Surrogate-model predictions

## HfO2 (Pca21), F_O-C_i pair
surrogate HSE06 results
binding energy for F_O(-1) + C_i(-2) + 2 e⁻ → F_O–C_i(-5): 1.44 eV

## zinc-blende CdTe, Mn atom at an interstitial site in the +2 charge state
surrogate HSE06 results
migration enthalpy: 0.59 eV

## zinc-blende ZnSe, P at a site normally held by Zn adjacent to P occupying one Zn site
ML-predicted HSE06 results
fixed-charge binding energy for P_Zn(-1) + P_Zn(0) → P_Zn–P_Zn(-1): 0.48 eV

## monoclinic Ga2O3, Se on the O sublattice adjacent to Ga at an interstitial site
surrogate HSE06 results
binding energy for E_F pinned at the host's own trapped hole's level: -1.95 eV

## Sc2O3 (Ia-3), Br atom at an interstitial site with charge -1, bixbyite
surrogate HSE06 results
rate-limiting migration barrier: 1.63 eV

## SiC (F-43m), +3 state of Sc on C moving with a neighbouring V_C, 3C
surrogate r2SCAN results
kinetic barrier to long-range diffusion: 5.53 eV

## quartz-type GeO2, H_i defect paired with substitutional C on the O site at nearest-neighbour distance
surrogate HSE06 results
Fermi-level-dependent binding energy at the conduction band's bottom: 2.38 eV

## zinc-blende GaP (F-43m), Be on Ga's site next to C on P's site
estimated HSE06 results
binding energy associated with Be_Ga(-1) + C_P(-1) + 2 h⁺ → Be_Ga–C_P(0): -0.41 eV